Estimates for ideal, clean interfaces

a RuAl (111) [Pm3̄m]/GeS (100) [Pnma] stack was studied in surrogate r²SCAN+rVV10 (remark: this method failed a lab check: work of separation), where its work of separation per unit area equals 3.2 J/m2.

a ZrGe (001) [Pnma]/CaAgP (0001) [P6̄2m] stack was studied in surrogate r²SCAN+rVV10 (remark: this method failed a lab check: work of separation), where its work of separation per unit area equals 1.4 J/m2.

a MnIr (110) [P4/mmm]/Pt₃Ge₂ (101) [Pnma] stack was studied in surrogate r²SCAN+rVV10, where its work of separation per unit area equals 3.4 J/m2.

Within surrogate r²SCAN+rVV10, a NbN (100) [Fm3̄m]/ZnS (100) [F4̄3m] stack (remark: this method failed a lab check: work of separation) is found to have a work of separation per unit area of 0.9 J/m2.

Within surrogate r²SCAN+rVV10, a PdHg (101) [P4/mmm]/Ta₂C (011̄1) [P3̄m1] stack is found to have a work of separation per unit area of 2.7 J/m2.

C2/c ZrMo2O8(20-1) on P63/m PrBr3(10-10) was studied in surrogate r²SCAN+rVV10, where its work of separation per unit area equals 0.5 J/m2.

Within surrogate r²SCAN+rVV10, Pmn21 Cu2HgSiSe4(010) on Fm-3m SnTe(111) is found to have a work of separation per unit area of 0.3 J/m2.

Within surrogate r²SCAN+rVV10, a NaH (100) [Fm3̄m]/SrWO₄ (001) [I4₁/a] stack is found to have a work of separation per unit area of 0.4 J/m2.

a Cu₂WS₄ (001) [I4̄2m]/LuN (100) [Fm3̄m] stack was studied in surrogate r²SCAN+rVV10, where its work of separation per unit area equals 0.6 J/m2.

Within surrogate r²SCAN+rVV10, Pm-3m Ti3AlC(100) on Cmcm BaPd(010) is found to have a work of separation per unit area of 1.2 J/m2.

a MnBi (101̄0) [P6₃/mmc]/Zn₂SnO₄ (100) [Imma] [spinel (110)] stack was studied in surrogate r²SCAN+rVV10 (remark: this method failed a lab check: work of separation), where its work of separation per unit area equals 1.8 J/m2.

Within surrogate r²SCAN+rVV10, R32 Ni3S2(10-11) on Pm-3m KZnF3(100) (remark: this method failed a lab check: work of separation) is found to have a work of separation per unit area of 0.7 J/m2.